Estimates, from a fitted model

# ML-estimated bandgap [electronvolts]; ML-estimated dielectric constant ε_∞; ML-estimated Debye temperature [K]; ML-estimated rigidity modulus [GPa]; ML-estimated bulk modulus [GPa]
LiNb3(DyO3)4 1.90, 4.7, 440, 71, 151
Mo0.99Cr0.01S2 1.80, 13, 310, 39, 53
MnIr3O6 (#65) 1.14, 9, 360, 73, 237
C10H28N4P4Si 5.44, 2.7, 270, 4.7, 8.8
K2Hf2Si4O13 6.92, 2.7, 480, 50, 89
PtSe 0.76, 12, 190, 27, 104
Cs2VAgSe4 1.41, 5.0, 130, 7.3, 16.8
ZrPbSe3 0.95, 10, 180, 18, 35.0
LiNbS3 (#161) 1.23, 10, 320, 25, 58
NaLiAs1.8Sb0.2S4 1.99, 6.4, 250, 13, 24.3
SrRbPSe4 2.75, 4.6, 170, 10, 19.7
FeY(SeO3)3 2.74, 3.9, 320, 27, 49.9
Al2WS6 1.91, 6.4, 250, 18, 26.7
Cu2GeIn2Se6 1.28, 8, 210, 21, 42.9
AlTe8As5 0.69, 43, 190, 20, 38.3
Ag2HC2N2ClO2 3.71, 3.4, 190, 9, 23.2